interface of In0.375Ga0.625As with Al0.75Ga0.25As0.4375Sb0.5625, pseudomorphic on InP(001) | ML-HSE06 with spin–orbit coupling (remark: this method failed a lab check) | VBO (In0.375Ga0.625As relative to Al0.75Ga0.25As0.4375Sb0.5625) -0.08 eV
TlMnF3 (thallium manganese fluoride) (Cmmm) | ML-r2SCAN+U and HSE06 | high-frequency dielectric constant 3.02
protactinium hafnium carbide PaHfC2 (R-3m), neutral C vacancy (V_C), C-rich | ML-r²SCAN | energy of formation 1.90 eV
Si3N4(0001) [P6_3/m]/RbAu(110) [Pm-3m] interface | ML-r2SCAN+rVV10 (remark: this method failed a lab check) | work of separation W_sep 1.58 J/m^2